{"formula": "In14SnBi", "sg": "P4/mmm", "xc": "ML-r2SCAN", "predicted band gap [eV]": 0.00}
{"formula": "MnAl6NiRhW", "sg": "Cmmm", "xc": "ML-r2SCAN", "shear modulus [GPa]": 93}
{"formula": "NaCu2Sb3Se3", "sg": "P-3m1", "xc": "ML-r2SCAN", "formation energy [eV per atom]": -0.34}
{"formula": "La12GeSi6", "sg": "Im-3", "xc": "ML-r2SCAN", "plasma frequency [eV]": 1.41}
{"formula": "TaRu2", "sg": "Cmcm", "xc": "ML-r2SCAN", "shear modulus [GPa]": 109}
{"formula": "La20Te6Se3N10O6", "sg": "Pnma", "xc": "ML-r2SCAN+rVV10", "electron effective mass [electron masses]": 1.21}
{"formula": "K2TiSb2S6", "sg": "C2/m", "case": "at 300 K", "xc": "ML-r2SCAN+rVV10", "isotopically pure lattice thermal conductivity [W/(m K)]": 1.18}
{"formula": "Sc2Be3C2 (111) surface", "sg": "Cmmm", "xc": "ML-r2SCAN", "surface energy [J/m²]": 1.60}